Estimated by a model fitted to DFT

Calculations on P63/mmc BaAgP(10-10) on Fm-3m PbTe(100) with estimated r2SCAN+rVV10 yield a work of separation of 0.73 J/m².
With estimated r2SCAN+rVV10, we obtain for monoclinic CuAl(11-2) deposited on monoclinic BaBiO3(111) (remark: this method failed a lab check: work of separation) a work of separation of 2.84 J/m².
Calculations on P6/mmm NdGa2(10-11) on P63/mmc ScTe(10-13) with estimated r2SCAN+rVV10 yield a work of separation of 1.86 J/m².
Calculations on cubic Pd13Te3(100) deposited on cubic YZn(100) with estimated r2SCAN+rVV10 yield a work of separation of 4.16 J/m².